compound; symmetry; theory; remark; top optical phonon [cm⁻¹]
KNaCaTaAs3; Pnma; ML-r²SCAN+rVV10; without LO-TO splitting; 318
CoNi3Sn4S4O8; P-1, no. 2; ML-r²SCAN; without LO-TO splitting; 637
Ca5Mn2Zn8N10; P-3m1, no. 164; ML-r²SCAN; without LO-TO splitting; 642
InScN2; Pna21, no. 33; ML-r²SCANh; without LO-TO splitting; 672